Estimated by a model fitted to DFT

## SrMg(110) on a SrNbO₃(010) substrate
estimated r²SCAN+rVV10 results
W_sep: 1.38 J/m2

## Fm-3m HfC(100) on P4132 Mo3Al2C(100)
estimated r²SCAN+rVV10 results
W_sep: 3.22 J/m2

## Pb₂ZrTiO₆(100) [perovskite (110)] on a NaCl(100) substrate
estimated r²SCAN+rVV10 results
W_sep: 0.57 J/m2

## hexagonal Co(10-11) on a LaNi₂(111) substrate
estimated r²SCAN+rVV10 results
W_sep: 3.14 J/m2

## Ag₂ZnSnS₄(001) on a LiF(100) substrate
estimated r²SCAN+rVV10 results
W_sep: 0.28 J/m2

## Hf₃Si₂(111) on a Mo(110) substrate
estimated r²SCAN+rVV10 results
W_sep: 4.45 J/m2

## BAs(110) on an InGaAs₂(100) [zincblende (110)] substrate
estimated r²SCAN+rVV10 results
W_sep: 1.19 J/m2

## P63/mmc Ti(10-11) on P6/mmm SrPd5(10-10)
estimated r²SCAN+rVV10 results
W_sep: 5.13 J/m2

## Pm-3n Nb3Ge(100) on Fm-3m Rh(100)
estimated r²SCAN+rVV10 results
W_sep: 5.65 J/m2

## interface between Nb(110) and Ni₂Si(100)
estimated r²SCAN+rVV10 results
remark: this method has passed no lab check, and failed one on pairs that react
W_sep: 4.15 J/m2

## NbO(100) on an YB₂(11-20) substrate
estimated r²SCAN+rVV10 results
W_sep: 3.07 J/m2

## F-43m GaP(100) on R-3 BiI3(0001)
estimated r²SCAN+rVV10 results
W_sep: 0.33 J/m2